Surrogate-model predictions

{"formula": "polar orthorhombic HfO2", "case": "C_i defect directly beside Li at an interstitial site", "xc": "surrogate HSE06", "binding energy evaluated at the host's own trapped hole's level [eV]": -0.34}